The numbers that follow are not calculations or measurements: all are machine-learned estimates of what the specified method would give. Some random noise has been added.

Modelling Pd(001) on CrB-type VB(101) with H at 0.33 monolayer coverage between them (remark: this method has passed no lab check, and failed one on pairs that react) with ML-estimated r2SCAN+rVV10, one finds that the relaxed separation work is 3.8 J/m².
The ML-estimated r2SCAN result for the impurity-modified work of separation of Bi(0001) on HfO2(110) (polar orthorhombic hafnia structure) with 0.88 ML of O where the two meet (remark: not checked against measurements) is 1.06 J/m².
Going by ML-estimated r2SCAN, the relaxed film-substrate work of separation for the Bi(0001)/B-ended aluminium diboride-type ZrB2(0001) stack with Zr at a coverage of 1.57 ML between the layers (remark: not checked against measurements) should be 2.0 J/m2.
For the RuAl(110)/bixbyite-type In2O3(110) interface after the addition of a sheet density of 2.8e14 Cl atoms per cm² (remark: this method failed a lab check: a work of adhesion's change between two substrates), ML-estimated r2SCAN+rVV10 gives the interfacial work of separation as about 1.4 J/m2.
According to ML-estimated r2SCAN, the work of separation (relaxed, with the impurity staying on whichever surface gives the lower energy) for Ta(110) on N-ended ε-Fe2N-type Ta2N(-12-11) with 9.8 atoms/nm² of O trapped beneath the film (remark: not checked against measurements) equals about 2.0 J/m².
For the relaxed interfacial work of separation for Ni(001) bonded to fluorite-type CaF2(111) with 2.2e14 atoms/cm² of S in between (remark: not checked against measurements), the ML-estimated r2SCAN value is 0.1 J/m².
Using ML-estimated r2SCAN+rVV10, we find that the impurity-modified work of separation for the CoAl(110)/ZrO2(-111) (baddeleyite structure) stack with B at 0.17 monolayer coverage between the layers (remark: this method failed a lab check: a work of adhesion's change between two substrates) is about 1.2 J/m².
The ML-estimated r2SCAN relaxed separation work (lower of the values for leaving the impurity on the film or on the substrate) for the Rh(111)/KTaO3(110) (cubic perovskite structure) stack with N at 8.9 atoms per nm² between the layers (remark: not checked against measurements) is about 0.0 J/m2.
With the ML-estimated r2SCAN+rVV10 functional, the relaxed separation work (lower of the values for leaving the impurity on the film or on the substrate) for an overlayer of Ta(110) on Pd2Si(10-11) (Fe2P structure) with 8.2 atoms/nm² of H at the buried interface (remark: this method has passed no lab check, and failed one on pairs that react) works out to about 2.6 J/m².
Our ML-estimated r2SCAN+rVV10 estimate of the relaxed separation work for the Sb(0001)/matlockite-type LaOBr(001) interface with 3.6e14 atoms/cm² of P (remark: this method failed a lab check: a work of adhesion's change between two substrates) is about 0.3 J/m2.
At the ML-estimated r2SCAN+rVV10 level, the relaxed adhesion energy (work per area to split the interface, minimized over which surface keeps the impurity) for calcium hexaboride-type YB6(111) coated with CuAu(101), with an amount of H equivalent to 1/3 ML at the boundary (remark: this method has passed no lab check, and failed one on pairs that react) is about 1.4 J/m².
For the relaxed interfacial work of separation for the Rh(001)/HfO2(100) (polar orthorhombic hafnia structure) boundary decorated with 6.9e14 H atoms per square centimetre (remark: not checked against measurements), the ML-estimated r2SCAN value is 0.8 J/m2.
